# Values estimated by a neural network for possibly hypothetical materials

With ML-r2SCAN+U, we obtain for V3Fe3As3P3O22 [P21/m] a bulk modulus −V(∂P/∂V) of 79 GPa.
With ML-r²SCAN, we obtain for BaRb5CsSi8O20 [Pc, No. 7] a bulk modulus −V(∂P/∂V) of 38 GPa.
With ML-r²SCAN, we obtain for Co2NaGe [Fm-3m, No. 225] a bulk modulus −V(∂P/∂V) of 78 GPa.
With ML-r²SCAN, we obtain for MgPoF6 [R-3, No. 148] a bulk modulus −V(∂P/∂V) of 13 GPa.